Estimated by a model fitted to DFT

crystal  space group  system  functional  result
carbon  Fd-3m  (Bi_C–Cr_i) defect complex  estimated HSE06  complex binding energy (positive = bound) for Fermi level at the conduction band minimum 1.83 eV
beta-gallium(III) oxide  C2/m  (Na_Ga–Mn_i) defect complex  ML-estimated HSE06  complex binding energy (positive = bound) for Fermi level at the host's own trapped hole's level 1.13 eV
wurtzite GaN  P63mc  Nb on Ga's site next to interstitial Na  ML-predicted HSE06  complex binding energy (positive = bound) for Fermi level in the middle of the gap -0.78 eV
β-silicon nitride  -  (Si_N–Cr_i) defect complex  ML-HSE06  complex binding energy (positive = bound) for Si_N⁻¹ + Cr_i⁻¹ ⇌ (Si_N–Cr_i)⁻² 0.88 eV